Estimates for ideal, clean interfaces

the Pm-3m TiRe(110)/P4/mmm FePt(101) interface was studied in surrogate r²SCAN+rVV10, where its W_sep equals 4.78 J m-2.
Within surrogate r²SCAN+rVV10, the P63mc CdSe(10-10)/P-421m BaSe3(100) interface is found to have a W_sep of 0.76 J m-2.